# A fitted model's guesses for materials that may not exist

## Sc5PTe5 (space group C2/m)
ML-DFT-r2SCAN results
volume-normalised absorption cross-section of a small spherical particle in water over 700–1350 nm: 7.94 μm²/μm³

## Mg2MnSi4Pd4 (space group P-42c)
ML-DFT-r2SCAN results
elastic stiffness C12: 87 GPa

## BaMg2BiAs (space group P3m1)
ML-r²SCAN shifted to the HSE06 gap with spin–orbit coupling results
refractive index n (λ = 589 nm): 3.82

## Cs3K3MgBr8 (space group R-3m)
ML-r²SCAN+rVV10 shifted to the HSE06 gap results
birefringence Δn at 589 nm: 0.0067

## La2Pd2Sb (space group P4/mbm)
ML-DFT-r2SCAN results
volume-normalised absorption cross-section of a small spherical particle in water over 400–700 nm: 15.0 μm²/μm³

## LiHf3Ru3Pt3Rh6 (space group Cmcm)
ML-DFT-r2SCAN results
Im ε_inter at ħω = 2 eV: 27.4

## Hf3Ge(100)/CuInSe2(103)
ML-r²SCAN+rVV10 results
interface dipole barrier: -1.26 eV

## AuScTe2 (space group R3m)
ML-DFT-r2SCAN results
theoretical density: 7.30 g cm⁻³

## Ag2YGe (space group P4/mmm)
ML-DFT-r2SCAN results
√⟨v_F²⟩: 7.69 ×10⁵ m/s

## PbSb4S12 (space group I4/mmm)
ML-DFT-r2SCAN results
estimated smallest valence-to-conduction band separation at the same k-point: 0.98 eV

## P14H10MnN6Ni (space group C2/m)
ML-r²SCAN+rVV10 results
estimated V(∂Eg^dir/∂V): 2.33 eV

## Nd3Al2InNi3 (space group P3m1)
ML-DFT-r2SCAN results
Im ε_inter at ħω = 1 eV: 28.9

## ordered TaMg0.5Zn1.5 (space group P-3m1)
ML-DFT-r2SCAN results
vm: 2.77 km s⁻¹

## IrSi(010)/AuZn(110)
ML-r²SCAN+rVV10 results
work function difference (IrSi minus AuZn): 0.07 eV

## RbZrBi (space group P-1)
ML-r²SCAN+rVV10 results
cohesive energy per atom: 3.48 eV/atom

## Mg3NbAl8 (space group R3m)
ML-DFT-r2SCAN results
theoretical density: 2.97 g cm⁻³

## VGaFeCl2F4 (space group P-6)
ML-r²SCAN+U results
energy of the next same-spin conduction band above the lowest conduction band: 0.05 eV

## Cu(001)/scheelite-type CaWO4(001) stack
ML-r²SCAN+rVV10 results
remark: this method failed a lab check
work of adhesion (capped at twice the metal surface energy): 0.64 J/m2

## BiTa7O19 (space group P-6c2), at 300 K
ML-DFT-r2SCAN results
median phonon group velocity (heat-carrying modes): 2.17 km s⁻¹

## La4Zn2Au3 (space group C2/m)
ML-DFT-r2SCAN results
reflectance at 633 nm: 66.1 %

## Y5ZnAg6Ge3Ru7 (space group Amm2)
ML-DFT-r2SCAN results
Im ε_inter at ħω = 1 eV: 37.3

## NbPO4 (space group Pnna)
ML-DFT-r2SCAN results
energy offset between the first and second valence bands: 0.003 eV

## amorphous B88N12 at 2.865 g/cm³
ML-r²SCAN+rVV10 results
remark: a learned potential made the glass
average distance between bonded atoms: 1.724 Å

## 6H-perovskite Ba3ZnRu2O9
ML-r²SCAN and HSE06 results
birefringence: 0.169